Surrogate-model predictions

When the P6_3/mmc Hf (10-11)/Pnma PrScO3 (100) interface is calculated with estimated r2SCAN+rVV10 (remark: this method failed a lab check: work of separation), the separation work is 2.4 J/m^2.
When the Cmcm SrSn (001)/R-3m HgIn (10-14) interface is calculated with estimated r2SCAN+rVV10, the separation work is 1.3 J/m^2.
When the R-3m PtTe (0001)/F-43m CdS (111)A interface is calculated with estimated r2SCAN+rVV10 (remark: this method failed a lab check: work of separation), the separation work is 0.4 J/m^2.
We ran estimated r2SCAN+rVV10 on the Fd-3m LaPt2 (110)/Fm-3m TaC (100) interface and found that its separation work is 2.5 J/m^2.